These calculated values have been blurred a little, so none is exact.

If you need the pairing energy for Fermi energy at mid-gap (> 0 is attractive) for the vacancy-calcium pair (V<sub>O</sub>–Ca<sub>Y</sub>) in C-type yttria, approximate HSE06 gives about 1.30 eV.
Estimated energy with respect to the main interfacial site when replacing arsenic in the first atomic layer of Al<sub>0.25</sub>Ga<sub>0.75</sub>As for S in place of As at the interface of Al0.25Ga0.75As on GaAs(001) (1.56×10¹⁴ per cm²) (approximate HSE06): 0.01 eV.
The approximate PBE0 (-/2-) level relative to the valence band maximum for the vacancy-oxygen pair (V<sub>B</sub>–O<sub>N</sub>) in c-boron nitride is 2.6 eV.
For reference, the approximate HSE06 donor ionization energy (+/0) for Nb on Zr's site next to interstitial F in monoclinic ZrO2 (P21/c) (remark: Nb_Zr–F_i can rearrange into a lower defect) is 4.39 eV.
The table lists the approximate HSE06 migration barrier for 3D percolation for vacancy-assisted diffusion of substitutional zirconium on titanium sites in titanium dioxide (I4<sub>1</sub>/amd, no. 141, anatase, q = -4) (remark: The r2SCAN search in 96 sites also met a path whose top is at only about 2.0 eV) as 2.6 eV.
Turning to As on Si's site next to Zn on Si's site in diamond cubic Si (Fd-3m), the approximate HSE06 pairing energy for Fermi energy at mid-gap (> 0 is attractive) amounts to about 1.40 eV.
For Fm-3m strontium sulfide (100) on P6<sub>3</sub>mc KSnAs (10-10), the VBM of SrS relative to KSnAs at the approximate r2SCAN+rVV10 with HSE06 band edges level of theory is -2.40 eV.
For the copper-sulfur pair (Cu<sub>i</sub>–S<sub>O</sub>) in α-quartz silica (P3<sub>2</sub>21, no. 154) (remark: the host may rearrange around S_O–Cu_i(-1); the host may rearrange around Cu_i(-1)), the approximate HSE06 pairing energy for Fermi energy at the conduction band edge (> 0 is attractive) is 0.81 eV.
Going by approximate r2SCAN, the activation energy of the diffusion coefficient for Ge migration by the vacancy mechanism in W (Im-3m, bcc, on W's site, paired with a vacancy of W) should be about 5.24 eV.
